* WTi2O5 (P-1): ML-hybrid DFT (HSE06) estimated band gap 1.0 eV
* Ba₃CoRu₂O₉ (P3̄m1, trigonal): ML-hybrid DFT (HSE06) electronic permittivity 6.3
* Mg3InN3 (R3m): ML-DFT (r2SCAN) estimated band gap 0.9 eV
* PtTl/amorphous Al₂O₃ interface: ML-DFT (r2SCAN) (remark: a learned potential made the glass) unrelaxed work of separation 0.3 J/m²
* SrMgGeS₂O₂ (Pnma, orthorhombic), Sr and Mg on each other's sites, charge: 0: ML-DFT (r2SCAN) energy to exchange two nearby atoms 1.8 eV
* AgInO2 (R-3m), In vacancy: ML-hybrid DFT (HSE06) (remark: further charges may be stable) transition level above valence band (0/-1) 0.8 eV
* La₂AlH₂ (I4/mmm, tetragonal), neutral vacant lanthanum site, La-rich: ML-DFT (r2SCAN) defect formation energy 2.9 eV
* orthorhombic Mg₂SiO₄ (100)/TiO₂ (110) (P4₂/mnm) junction: ML-r²SCAN+rVV10 with HSE06 band edges valence offset (film less substrate) -0.1 eV
* FeO(OK) (Pnma), (100) surface, from the bulk band edges: ML-r²SCAN+U ionization energy 4.3 eV
* Ti₄MnGePd₁₈ (P4/mmm, tetragonal): ML-DFT (r2SCAN) plasma frequency 2.6 eV
* Y3Mg on amorphous ZrO2: ML-DFT (r2SCAN) (remark: a learned potential made the glass; this method failed a lab check) effective work function 3.6 eV
* SrGaP (Pnma, orthorhombic): ML-DFT (r2SCAN) estimated band gap 0.0 eV
* SnSe monolayer/TiS₂ interface: ML-r²SCAN+rVV10 with HSE06 band edges (remark: this method failed a lab check) electron barrier 1.6 eV
* AlSiCN (R3m), O on C's site: ML-DD-RSH-CAM (remark: further charges may be stable) transition level above valence band (0/-1) 4.0 eV
* amorphous Si12Te63Se25: ML-r²SCAN+D3 (remark: a learned potential made the glass) formation energy 0.0 eV/atom
* amorphous Ta53Si34Sr13 oxide: ML-DFT (r2SCAN) (remark: a learned potential made the glass) estimated gap with tail states 3.9 eV
* β-(AlₓGa₁₋ₓ)₂O₃ (x = 0.25)/β-Al₀.₂₅In₀.₂₅Ga₁.₅O₃ heterostructure on β-Al₀.₂₅Ga₁.₇₅O₃(2̄01): an ML model of a dielectric-dependent hybrid+SOC (remark: this method failed a lab check) hole barrier from the first layer into the second -0.2 eV
* amorphous Hf₂₃.₆Al₅.₅Ge₅.₁O₆₅.₈: ML-DFT (r2SCAN) (remark: a learned potential made the glass) static dielectric constant 16
* film of cubic YZn (110) on t-ZrO₂ (001), lattice match 2: ML-r²SCAN+rVV10 with HSE06 band edges (remark: this method failed a lab check) electron barrier 0.8 eV
* Bi₂AlS₄I (C2/m, monoclinic): ML-r²SCAN+rVV10 energy of formation -0.7 eV/atom
* Nb₂Mo₂MnBeAlSi (001) surface (Fmmm, orthorhombic): ML-DFT (r2SCAN) surface energy 2.4 J/m2
* RuAl (110) coating on ZnF₂ (100): ML-r²SCAN+rVV10 (remark: this method failed a lab check) work of separation 1.0 J/m²
* amorphous gallium-germanium-silicon-antimony (14 at.% Ga, 24 at.% Ge, 44 at.% Si and 18 at.% Sb): an ML model of a learned potential density 4.6 g/cm³
* amorphous Ta₁₀Y₉Sc₈.₃Si₇.₃O₆₅.₅: ML-DFT (r2SCAN) (remark: a learned potential made the glass) formation energy -3.3 eV/atom